Output of a DFT surrogate for real and hypothetical materials (not simulated directly)

Task: estimate the ML-DFT-HSE06 result for a W8Mn8MgSr7O48(001) slab (space group C2/m) (from the bulk band edges).
Answer: valence band maximum below the vacuum level 6.60 eV

Q: What does ML-DFT-HSE06 give for the (101) surface of rubidium vanadium molybdenum oxide RbVMoO6 (space group Pnma) (from the bulk band edges)?
A: The valence band maximum below the vacuum level is 8.09 eV.